# Values estimated by a neural network for known or invented materials (not calculations)

crystal	symmetry	case	functional	remark	result
monoclinic As3Cs6Rb3S4Se8	No. 5	-	ML-r2SCAN	-	G 4.85 GPa
orthorhombic Al3CuN5P	No. 20	-	ML-r²SCAN+rVV10	-	conduction-band effective mass 0.56 m_0
monoclinic CoRh2S4	No. 12	-	ML-r2SCAN	-	E_form -0.56 eV/atom
Cu3BiSe3	Pnma	neutral Cu vacancy, Cu-rich	ML-r2SCAN	-	E_f -0.20 eV
AlGaN2(10-10)–yttrium dodecaboride interface	-	-	ML-r²SCAN with HSE06 band edges	this method failed a lab check	φ_Bn 1.59 eV
germanium nitride (10-10) [P31c] on strontium yttrium oxide (100) [Pnma]	-	-	ML-r²SCAN+rVV10 with HSE06 band edges	-	hole barrier from the film into the substrate 0.71 eV
Zr0.8Er0.2O1.9 deposited on silicon	-	-	ML-r²SCAN with hybrid band edges	a learned potential made the glass; this method failed a lab check; 4f levels left out	CBO (barrier for electrons) 1.24 eV
orthorhombic Ag9Ho4Pt3(021) surface	No. 47	-	ML-r2SCAN	-	E_vac − E_F 3.83 eV